Machine-learning estimates for possibly hypothetical materials

We ran ML-r2SCAN on GeSi2As3 [Cm] and found that its r2SCAN gap without the coupling is 0.98 eV.

We ran ML-r2SCAN on C4H10FBrO3 [P21] and found that its r2SCAN gap without the coupling is 5.39 eV.

When Ba3LaGaS6 [R-3c] is calculated with ML-r2SCAN, the r2SCAN gap without the coupling is 2.48 eV.

We ran ML-r2SCAN on Sr2GeTe2Se2 [P21/m] and found that its r2SCAN gap without the coupling is 0.62 eV.

We ran ML-r2SCAN on K3Ir2H9 [P21] and found that its r2SCAN gap without the coupling is 2.46 eV.

When RaGaAsO [P63mc] is calculated with ML-r2SCAN, the r2SCAN gap without the coupling is 1.25 eV.

When Na4Al3Ge3O12F [P-43n] is calculated with ML-r2SCAN, the r2SCAN gap without the coupling is 4.77 eV.

We ran ML-r2SCAN on ordered BeTe0.6Se0.4 [C2] and found that its r2SCAN gap without the coupling is 2.52 eV.

When Ge6Te3SeO2 [P-1] is calculated with ML-r2SCAN, the r2SCAN gap without the coupling is 0.56 eV.

We ran ML-r2SCAN on KTl3InAgI3Cl3 [P21] and found that its r2SCAN gap without the coupling is 2.50 eV.

We ran ML-r2SCAN on Hg2SiO4 [Fddd] and found that its r2SCAN gap without the coupling is 1.81 eV.

When Cs3SrHgCl7 [P21] is calculated with ML-r2SCAN, the r2SCAN gap without the coupling is 3.18 eV.

We ran ML-r2SCAN on NaSr3(HPO4)2(PO4) [C2/c] and found that its r2SCAN gap without the coupling is 5.97 eV.

When Sn(OH)I [Pnma] is calculated with ML-r2SCAN, the r2SCAN gap without the coupling is 2.68 eV.

We ran ML-r2SCAN on Ag2LiSbCl6 [R3] and found that its r2SCAN gap without the coupling is 3.09 eV.

When NaLiGdBiO4 [I4/m] is calculated with ML-r2SCAN, the r2SCAN gap without the coupling is 2.02 eV.